Estimates for ideal, clean interfaces

compound  method  remark  ideal work of separation [J/m^2]
Ir(111) [Fm-3m]/LaPt2(110) [Fd-3m] interface  estimated r2SCAN+rVV10  -  3.8
Im-3m Ta(110) on I-42d AgGaTe2(110)  estimated r2SCAN+rVV10  this method failed a lab check: work of separation  2.4
Fm-3m Fe3Si(110) on Fm-3m BaO(100)  estimated r2SCAN+rVV10  this method failed a lab check: work of separation  1.3
La(111) in contact with Nb2O5(100) (B-type pentoxide type)  estimated r2SCAN+rVV10  this method failed a lab check: a work of adhesion's change between two substrates  2.2
Mo(100) [Im-3m]/SrO2(001) [I4/mmm] interface  estimated r2SCAN+rVV10  this method failed a lab check: work of separation  4.9
Cu2CdGeSe4(001) [I-42m]/InGaP2(001) [P-4m2] [zincblende (100)] interface  estimated r2SCAN+rVV10  -  1.2
Y2C(0001) [R-3m]/RbIO3(11-20) [R3m] interface  estimated r2SCAN+rVV10  this method failed a lab check: work of separation  6.1
Fd-3m LuRh2(110) on Cmcm ZrGe2(010)  estimated r2SCAN+rVV10  -  3.8
Pm-3m HfRu(110) on Cmcm NbB(001)  estimated r2SCAN+rVV10  -  4.8
HfB2(0001) [P6/mmm]/ZnSe(110) [F-43m] interface  estimated r2SCAN+rVV10  this method failed a lab check: work of separation  2.6
CaSnO3(010) [Pnma]/KCl(100) [Fm-3m] interface  estimated r2SCAN+rVV10  -  0.4
Pt2Ge(11-21) [P-62m]/Ca2SnO4(010) [Pbam] interface  estimated r2SCAN+rVV10  this method failed a lab check: work of separation  1.8